Estimates, from a fitted model

For each compound: ML-estimated second-order elastic constant C44 [GPa]; ML-estimated volume per atom [Å³ per atom]
ordered Rb0.5Na0.5Br: 5.8, 33.9
Ti0.97Ta0.03: 49, 17.65
ZrMnGa2Pt2: 62, 16.09
Nb3Li2 (#139): 25, 17.47
GaSn: 22, 24.7
Pb2.8Ge0.2MgNb2O9: 65, 13.28
CuNi4: 120, 11.04
MnGaCu2: 90, 13.18
Ni0.88Pt1.12: 110, 13.39
Zn2Sn: 28, 20.9
Fe0.3Mn0.7: 120, 12.12
Cu0.2Fe0.8PbO3: 54, 12.18
NdSc3: 26, 26.9
KSrF3: 17, 18.83
NbCoPd: 100, 14.20
F2: 1.7, 15.15
Te0.99Ir0.01O2: 26, 14.74
C0.8N0.2: 15, 10.00
Cu3Se4: 19, 19.72
Nb3Sn0.874Si0.046: 45, 18.39
manganese monochloride (#137): 14, 21.6
K2TeCF7: 6.2, 17.20
Al8Cu4Y: 63, 15.41
CaTa4: 44, 20.7
TbAl8Ni4: 80, 14.78
Y2S17: 9, 24.8
Ca4Ge3Ni2: 35, 22.2
Y0.4Na0.6: 7.9, 37.2
Fe0.94Pd0.06: 110, 12.17
Er2Hf2O7: 90, 12.87
LaSi2.52Co2.48: 100, 15.81
Pt0.09Ru0.91: 180, 13.77